Machine-learning estimates, not calculations

{"formula": "titanium aluminide (001) (P4/mmm) deposited on indium nitride (11-20) (P6_3mc)", "xc": "surrogate r²SCAN+rVV10", "remark": "this method failed a lab check: work of separation", "separation work [J m⁻²]": 4.56}
{"formula": "molybdenum dioxide (100) (P4_2/mnm) deposited on aluminum(111) (Fm-3m)", "xc": "surrogate r²SCAN+rVV10", "separation work [J m⁻²]": 2.39}
{"formula": "C2/m Ti8Se3(20-1) on Im-3m Ta(110)", "xc": "surrogate r²SCAN+rVV10", "separation work [J m⁻²]": 4.24}
{"formula": "V8N(100) (P4_2/mnm) deposited on Zr2InN(0001) (P6_3/mmc)", "xc": "surrogate r²SCAN+rVV10", "separation work [J m⁻²]": 4.46}